According to ML-hybrid DFT (HSE06), Be2PtAu6 [C2/m] has a predicted bandgap energy of 0.00 eV.
At the ML-hybrid DFT (HSE06) level, CrB2O4 [C2/m, #12] shows a predicted bandgap energy of 3.62 eV.
According to ML-hybrid DFT (HSE06), YCoSi3Ni7Au3 [Cmcm, #63] has a predicted bandgap energy of 0.00 eV.
According to ML-hybrid DFT (HSE06), Rb3NaMn2I9 [P-3m1, #164] has a predicted bandgap energy of 0.00 eV.
According to ML-hybrid DFT (HSE06), Cs3Sb2(NO3)3F6 [Pna21] has a predicted bandgap energy of 4.91 eV.
At the ML-hybrid DFT (HSE06) level, Li5ZrAs3 [P21/c] shows a predicted bandgap energy of 1.02 eV.
According to ML-hybrid DFT (HSE06), Li2Ba3V2O7Cl4 [C2/m, #12] has a predicted bandgap energy of 4.65 eV.
According to ML-hybrid DFT (HSE06), Sr7Ir4O15 [R32, #155] has a predicted bandgap energy of 1.09 eV.
According to ML-DD-RSH-CAM with spin-orbit coupling, CaMg2P2 [P-3m1, #164] has a predicted bandgap energy of 2.28 eV.
According to ML-hybrid DFT (HSE06), BaPm2F8 [Pnna, #52] (remark: 4f levels left out) has a predicted bandgap energy of 9.33 eV.
At the ML-GW (G0W0@r2SCAN) level, LiClF4 [I-4, #82] shows a predicted bandgap energy of 8.33 eV.
At the ML-hybrid DFT (HSE06) level, Bi15ScSi24O72 [P1] shows a predicted bandgap energy of 4.75 eV.
At the ML-GW (G0W0@r2SCAN) level, Al2(ThN2)3 [R-3c, #167] shows a predicted bandgap energy of 3.10 eV.
At the ML-hybrid DFT (HSE06) level, Ba10Bi3Sb3 [P-62m, #189] shows a predicted bandgap energy of 0.00 eV.
At the ML-hybrid DFT (HSE06) level, BaMgNi2As2 [P-3m1] shows a predicted bandgap energy of 0.00 eV.
At the ML-hybrid DFT (HSE06) level, KGdW2O8 (KGW) [I-4, #82] shows a predicted bandgap energy of 5.55 eV.
At the ML-hybrid DFT (HSE06) level, C15H11GaNO3 [P-1, #2] shows a predicted bandgap energy of 3.31 eV.
At the ML-hybrid DFT (HSE06) level, Ca2TiSnO6 [P2_1/c, #14] shows a predicted bandgap energy of 4.87 eV.
According to ML-hybrid DFT (HSE06), Tb3Te4 [Pbam] (remark: 4f levels left out) has a predicted bandgap energy of 0.00 eV.
According to ML-QSGW, Na3Ti2VSe6 [C2/m, #12] has a predicted bandgap energy of 1.32 eV.
According to ML-hybrid DFT (HSE06), Ca2Nd6Zr4BeGa2 [Pmm2] (remark: 4f levels left out) has a predicted bandgap energy of 0.00 eV.
According to ML-hybrid DFT (HSE06), KErMo2O8 [Pbcn, #60] (remark: 4f levels left out) has a predicted bandgap energy of 5.08 eV.
According to ML-hybrid DFT (HSE06), MgRh3O6 [F222, #22] has a predicted bandgap energy of 0.07 eV.
At the ML-hybrid DFT (HSE06) level, PbP3O9 [P-1] shows a predicted bandgap energy of 2.28 eV.
According to ML-hybrid DFT (HSE06), MgNb2V2O8 [P2_12_12, #18] has a predicted bandgap energy of 1.84 eV.
According to ML-hybrid DFT (HSE06), TaSeS4 [Cm, #8] has a predicted bandgap energy of 0.00 eV.
At the ML-hybrid DFT (HSE06) level, Mn2TeO6 [C2/m, #12] shows a predicted bandgap energy of 2.07 eV.
According to ML-hybrid DFT (HSE06), Tl4TiSe2S6 [R3m] has a predicted bandgap energy of 1.23 eV.
At the ML-hybrid DFT (HSE06) level, NdAlCr4GaPo8Te2 [Cmcm, #63] (remark: 4f levels left out) shows a predicted bandgap energy of 0.00 eV.
At the ML-hybrid DFT (HSE06) level, CsNa2YSi3Br18 [R3, #146] shows a predicted bandgap energy of 4.77 eV.
At the ML-hybrid DFT (HSE06) level, Sr2PN3 [Cmce] shows a predicted bandgap energy of 3.47 eV.
According to ML-hybrid DFT (HSE06), LiYGe [P-62m] has a predicted bandgap energy of 0.00 eV.